# Values estimated by a neural network

With ML-r²SCAN+rVV10, we obtain for Zr0.71La0.16Si0.09Al0.04O1.9 glass (remark: a learned potential made the glass) a formation energy of -3.62 eV/atom.

With ML-r²SCAN+rVV10, we obtain for monoclinic Y3SiTe6 (C2/m) a hole mass of 1.12 m_e.

With ML-HSE, we obtain for the Ge_Sn defect in orthorhombic ordered Sn0.5Ge0.5O2 (Cmmm) (remark: further charges may be stable) a transition level above valence band (+1/0) of 0.38 eV.

With ML-r²SCAN+U+rVV10, we obtain for monoclinic RbCdCoCl5 (C2/c) a predicted band gap of 3.61 eV.

With ML-r²SCAN, we obtain for GaTaO4 (Pnc2) a hole mass of 3.01 m_e.

Calculations on RuNbO4 (Cmmm) with ML-r²SCAN+rVV10 yield a plasma frequency of 1.71 eV.

With ML-r²SCAN with hybrid band edges, we obtain for amorphous Mg1O0.73N0.18 on GaN (remark: a learned potential made the glass; this method failed a lab check) an electron barrier of 0.15 eV.

Calculations on ruthenium containing dissolved antimony at 550 kelvin with ML-r²SCAN yield a free energy of segregation to grain boundaries of -0.78 eV.